Estimates for ideal, clean interfaces

- film of D03 LaMg3(111) on rhombohedral RbLaSe2(0001): ML-r²SCAN+rVV10 (remark: this method failed a lab check: work of separation) interface separation energy 0.45 J m⁻²
- film of AlB2-type YbSi2(11-20) on cubic SrZrO3(100): ML-r²SCAN+rVV10 (remark: this method failed a lab check: work of separation) interface separation energy 1.38 J m⁻²
- film of tetragonal PdHg(111) on tetragonal AgInSe2(110): ML-r²SCAN+rVV10 (remark: this method failed a lab check: work of separation) interface separation energy 1.13 J m⁻²
- Pm-3m HfRu(110) on C2/c V2Se9(110): ML-r²SCAN+rVV10 (remark: this method failed a lab check: work of separation) interface separation energy 2.62 J m⁻²
- film of cubic RuS2(100) on tetragonal ZnSiAs2(100): ML-r²SCAN+rVV10 interface separation energy 1.04 J m⁻²
- I4/mmm MoSi2(001) on Pm-3m KZnF3(100): ML-r²SCAN+rVV10 (remark: this method failed a lab check: work of separation) interface separation energy 1.06 J m⁻²
- Y(0001) in contact with Mo2N(101): ML-r²SCAN+rVV10 (remark: this method has passed no lab check, and failed one on pairs that react) work of interfacial separation per unit area 3.96 J m⁻²
- P63mc CdSe(10-10) on R-3m KSmS2(0001): ML-r²SCAN+rVV10 interface separation energy 0.33 J m⁻²
- film of fcc Cu(111) on monoclinic HfS3(001): ML-r²SCAN+rVV10 (remark: this method failed a lab check: work of separation) interface separation energy 1.12 J m⁻²
- Pm-3m VRh3(111) on Fd-3m ScNi2(111): ML-r²SCAN+rVV10 interface separation energy 4.6 J m⁻²
- film of bcc Li(100) on rhombohedral Y2C(10-14): ML-r²SCAN+rVV10 interface separation energy 1.11 J m⁻²
- Li(110) in contact with ReO3(110): ML-r²SCAN+rVV10 (remark: this method has passed no lab check, and failed one on pairs that react) work of interfacial separation per unit area 2.55 J m⁻²
- film of cubic Cs2PtCl6(110) on monoclinic ScTaO4(110): ML-r²SCAN+rVV10 interface separation energy 0.34 J m⁻²
- P63/mmc Ti2InN(0001) on P21/c Ba2TiO4(001): ML-r²SCAN+rVV10 (remark: this method failed a lab check: work of separation) interface separation energy 1.41 J m⁻²
- film of fcc Ag(100) on cubic BaMoO3(100): ML-r²SCAN+rVV10 interface separation energy 1.41 J m⁻²
- film of rock-salt NdTe(100) on B2 TiRe(100): ML-r²SCAN+rVV10 interface separation energy 2.82 J m⁻²
- film of orthorhombic FeAl3Si2(001) on L12 NbIr3(100): ML-r²SCAN+rVV10 interface separation energy 5.49 J m⁻²
- film of orthorhombic InGaN2(110) [wurtzite (10-10)] on orthorhombic Ca2SnO4(010): ML-r²SCAN+rVV10 interface separation energy 1.56 J m⁻²
- film of cubic YSe(100) on cubic Ir(111): ML-r²SCAN+rVV10 interface separation energy 3.07 J m⁻²
- film of trigonal CaMg2Bi2(0001) on rhombohedral GaF3(0001): ML-r²SCAN+rVV10 interface separation energy 1.97 J m⁻²
- P63/mmc Pt2B(0001) on P42/mnm Ti2N(110): ML-r²SCAN+rVV10 interface separation energy 5.04 J m⁻²
- film of tetragonal ZrH2(101) on tetragonal MgSiAs2(001): ML-r²SCAN+rVV10 (remark: this method failed a lab check: work of separation) interface separation energy 1.78 J m⁻²
- film of cubic Cu3Au(100) on orthorhombic TiSi(001): ML-r²SCAN+rVV10 interface separation energy 3.26 J m⁻²
- film of hexagonal WN(10-12) on hexagonal MoC(10-10): ML-r²SCAN+rVV10 interface separation energy 6.87 J m⁻²